Q: What does ML-r2SCAN+rVV10 give for Ba2CdCl6 in P21/c, No. 14?
A: The incompressibility is 29 GPa.

Task: estimate the ML-r2SCAN with HSE06 band edges result for AuIn2 on InAlAs2(110) (remark: this method failed a lab check).
Answer: n-type barrier height 0.7 eV